| Crystal | Space group | System | Functional | Remark | Result |
|---|---|---|---|---|---|
| amorphous Bi85Nb15 oxide | - | - | ML-r2SCAN+rVV10 | a learned potential made the glass | Young modulus 46.1 GPa |
| cubic KH(100) grown on tetragonal BaTiO$_{3}$(110) | - | - | ML-r2SCAN+rVV10 | this method failed a lab check | work of separation 0.51 J/m² |
| amorphous Mg$_{0.6}$Zr$_{0.4}$O$_{1.4}$–InGaAs$_{2}$ interface | - | - | ML-r2SCAN with hybrid band edges | a learned potential made the glass; this method failed a lab check | CBO (insulator relative to the semiconductor) 2.70 eV |
| tetragonal MgGeP$_{2}$(001) grown on orthorhombic SiS$_{2}$(100) | - | - | ML-r2SCAN+rVV10 | this method failed a lab check | work of separation 0.25 J/m² |
| bilayer GePS3 | - | - | ML-r2SCAN+rVV10 | this method failed a lab check | work of separation 0.248 J/m² |
| LaNiAl6 | P4/mmm | (101) surface | ML-r²SCAN | - | surface formation energy 1.38 J/m² |
| Re-Sc-Pt compound ReSc$_{2}$Pt$_{2}$ | C2/m | (21$\bar{1}$) surface | ML-r²SCAN | - | E$_{vac}$ − E$_{F}$ 3.95 eV |
| amorphous In51Zn28Sn15Hf6 oxide | - | - | ML-r²SCAN | a learned potential made the glass | dielectric constant κ (static) 15.9 |
| La$_{4}$Te$_{3}$O (310) surface | Pm$\bar{3}$m | - | ML-r2SCAN+rVV10 | - | surface formation energy 0.74 J/m² |
| C$_{16}$H$_{17}$ClO$_{2}$Sn | P$\bar{1}$ | - | ML-r2SCAN+rVV10 | - | m$_{h}$* 10.0 mₑ |
| Ta$_{6}$Ti$_{3}$Mn$_{4}$In$_{3}$Mo$_{8}$ | Amm2 | - | ML-r²SCAN | - | E$_{form}$ -0.09 eV per atom |
| Gd2Pu3AmTl6O18 | Pma2 | - | ML-r²SCAN | - | E$_{form}$ -2.31 eV per atom |
| Sr2InTaO6 | C2/m | Co on Ta's site | ML-r2SCAN with HSE06 band edges | further charges may be stable | (+1/0) charge transition level above the VBM 1.09 eV |
| CsZr2SiSn3C9 | Pmma | Sn and Si on each other's sites, charge: 0 | ML-r²SCAN | - | energy required to interchange two atoms on nearby lattice sites 1.89 eV |
| monoclinic YNbO$_{4}$(010) contacted by hexagonal HfB$_{2}$(0001) | - | - | ML-r2SCAN+rVV10 with HSE06 band edges | this method failed a lab check | electron Schottky barrier 0.68 eV |
| Ba15TaSnAs3 | I4mm | (110) surface | ML-RPBE | - | DFT (RPBE) adsorption energy for O* -2.49 eV |
| cubic ZnSe(110) contacted by hexagonal Ti$_{3}$AlC$_{2}$(0001) | - | - | ML-r2SCAN+rVV10 with HSE06 band edges | this method failed a lab check | electron Schottky barrier 0.17 eV |
| amorphous As37Sb23S26Se14 | - | - | an ML model of a learned potential | - | dens. 4.35 g/cm³ |
| monolayer PdSe2 on TaS2 | - | - | ML-r2SCAN+rVV10 | - | unrelaxed work of adhesion 0.31 J/m² |
| MnAu4 | Cmmm | - | ML-r2SCAN, quasi-harmonic to first order | - | mean linear thermal expansion coefficient at room temperature from r2SCAN 17.0 ppm/°C |
| monolayer GaS on VSe2 | - | - | ML-r2SCAN+rVV10 with HSE06 band edges | this method failed a lab check | electron Schottky barrier 1.58 eV |
| Ga$_{2}$OCl$_{4}$ | Cc | - | ML-GGA-PBEsol | - | bulk modulus B$_{0}$ 11.3 GPa |
| amorphous silicon aluminum hafnium oxynitride (Al/(Si+Al+Hf) = 0.26, Hf/(Si+Al+Hf) = 0.09, N/(N+O) = 0.5) | - | - | ML-r²SCAN | a learned potential made the glass | dielectric constant κ (static) 8.6 |
| YbBi2O4Cl | P4/mmm | - | ML-r²SCAN | - | electron effective mass m* 27.7 mₑ |
| lithium manganese tin selenide Li$_{2}$MnSnSe$_{4}$ | Pc | (010) surface, from the bulk band edges | ML-HSE | - | ionization potential (IP) 6.54 eV |
| In-Zr-Al compound In$_{4}$ZrAl$_{2}$ | R$\bar{3}$m | - | ML-r²SCAN | - | E$_{form}$ -0.10 eV per atom |
| amorphous Zn40Hf30Sn16Ge14 oxide | - | - | ML-r2SCAN+rVV10 | a learned potential made the glass | dens. 6.95 g/cm³ |
| Ti$_{6}$Mn$_{9}$Co$_{3}$W$_{2}$C$_{20}$ | Cm | - | ML-r²SCAN | - | bulk modulus B$_{0}$ 247 GPa |
| amorphous silicon yttrium oxynitride (Y/(Si+Y) = 0.38, N/(N+O) = 0.16) | - | - | ML-HSE | a learned potential made the glass | predicted electronic band gap taking tail states into account 4.83 eV |
| interface of GaSb with In$_{0.8125}$Al$_{0.1875}$As$_{0.3125}$Sb$_{0.6875}$ (substrate: InAs(001)) | - | - | ML-HSE06 + SOC | this method failed a lab check | VBO (first layer relative to the second layer) 0.05 eV |
| K$_{4}$UO$_{2}$(CO$_{3}$)$_{3}$ | C2/c | - | ML-r²SCAN | - | bulk modulus B$_{0}$ 32.6 GPa |
| BaCaMgSbP | Cmc2$_{1}$ | - | ML-r2SCAN+rVV10 | without LO-TO splitting | maximum zone-center phonon frequency (no LO-TO splitting) 305 cm-1 |